Within ML-DFT (r2SCAN), Ag$_2$Pt$_9$Ga (space group P4/mmm) is found to have a reflectivity for light of wavelength 633 nm of 70.5 %.
Within ML-hybrid DFT (HSE06), ordered Sr$_{1.5}$Ca$_{1.5}$V$_2$P$_2$O$_{13}$ (space group C2/c) is found to have an estimated fundamental gap including spin–orbit effects of 4.46 eV.